Estimates, from a fitted model

For each compound: ML-estimated bandgap [electron volts]; ML-estimated Youngs modulus [GPa]; ML-estimated enthalpy of formation [eV atom⁻¹]; ML-estimated modulus of compression [GPa]
CuSe2.25Te0.75I, 1.28 32.3 -0.15 24.3
KAuO12Cl4, 3.14 21.7 -0.28 15.9
MnCdAg2Se2S2, 1.31 38.2 -0.46 53
SnAsTe3, 0.54 40.8 -0.15 34.5
CuGa0.2Cr0.8O2 [R-3m], 3.00 154 -1.71 162
Cs1.8Rb0.2NaScBr6, 4.20 23.5 -2.06 16.5
CsPbI0.44Br2.56, 2.29 19.0 -1.37 14.4
Li1.5Na3.5ReN4 [Pmmn], 2.51 67 -0.49 48.0